Estimated by a model fitted to DFT

[estimated HSE06] sapphire (alumina), Mo-Cl pair (MoAl–ClO) (remark: shallow levels aren't counted): transition level ε(-1/-2) measured from the VBM = 7.63 eV